These calculated values have been blurred a little, so none is exact

bixbyite In2O3 (Ia-3), Al on In's site next to Ge on In's site by approximate HSE06 → binding energy for E_F pinned at the conduction band's bottom -0.25 eV
zinc-blende CdTe, complex of Ga replacing a Cd atom and substitutional Na on the Cd sublattice by approximate HSE06 → binding energy when E_F lies at the conduction band's bottom 0.02 eV
Hf0.5Zr0.5O2 in hafnia's polar orthorhombic form, with Hf and Zr in alternate (001) planes, Al on Hf's site next to F on O's site by approximate HSE06 (remark: the host may rearrange around Al_Hf(+1)) → binding energy with the Fermi level at the host's own trapped hole's level -0.01 eV
β-Ga2O3 (C2/m), Ca_Ga-Sn_Ga pair by approximate HSE06 → complex binding energy with E_F at the host's own trapped hole's level -0.25 eV
zinc-blende GaP (F-43m), nearest-neighbour configuration of a vacancy on the P sublattice and Si on the Ga sublattice by approximate HSE06 (remark: Si_Ga–v_P can rearrange into a lower defect; v_P can rearrange into a lower defect) → binding energy of the pair in charge state 0 0.28 eV
h-BN (P63/mmc), Be replacing a B atom next to a V_B vacancy by approximate HSE06 (remark: Be_B–v_B(-4) may not be converged; Be_B–v_B can rearrange into a lower defect; v_B(-3) may not be converged; v_B can rearrange into a lower defect) → equilibrium binding energy at the conduction band's bottom -1.64 eV
α-quartz SiO2 (P3221), C in place of one O atom paired with a Mg atom occupying a Si site by approximate HSE06 (remark: C_O–Mg_Si(+2) has rearranged away from the named sites; C_O–Mg_Si(+2) may not be converged; the host may rearrange around Mg_Si(0)) → binding energy (positive if they attract) (C_O(+2) + Mg_Si(0) → C_O–Mg_Si(+2)) 8.78 eV
α-SnO (P4/nmm), Ga_Sn-V_Sn pair by approximate HSE06 → binding energy (positive if they attract) (Fermi level at the conduction band's bottom) 0.29 eV
α-Al2O3 (R-3c), first-neighbour pair formed by the Cu interstitial and one Zn atom in place of a host Al atom by approximate HSE06 (remark: Zn_Al–Cu_i can rearrange into a lower defect) → binding energy, neutral complex from neutral partners 7.98 eV
silicon, nearest-neighbour configuration of Zn at a site normally held by Si and O at an interstitial site by approximate HSE06 → fixed-charge binding energy (q = 0) 0.72 eV
hafnon, HfSiO4, complex of a single B atom replacing Si and La substituting for Hf at nearest-neighbour separation by approximate HSE06 → charge-neutral pair binding energy 1.54 eV
monoclinic HfO2, N_O-Sc_Hf complex by approximate HSE06 → binding energy (positive if they attract) (N_O(-1) + Sc_Hf(-1) → N_O–Sc_Hf(-2)) -0.66 eV
A-type La2O3, Si at a La site next to a missing O atom by approximate HSE06 → binding energy (positive if they attract) (Si_La(+1) + v_O(0) → Si_La–v_O(+1)) 0.45 eV
wurtzite AlN (P63mc), H interstitial beside Be on the Al site by approximate HSE06 → binding energy (positive if they attract) (Be_Al(-1) + H_i(-1) → Be_Al–H_i(-2)) -0.8 eV
wurtzite ZnO (P63mc), N at a site normally held by O next to substitutional F on the O site by approximate HSE06 (remark: F_O–N_O(+5) has rearranged away from the named sites; F_O–N_O(+5) may not be converged; the host may rearrange around N_O(+3)) → complex binding energy, F_O(+1) + N_O(+3) + h⁺ → F_O–N_O(+5) -1.38 eV
4H-SiC, Cl_C substitutional defect next to a single Ti atom replacing Si by approximate HSE06 → binding energy (positive if they attract) (between neutral defects) 1.34 eV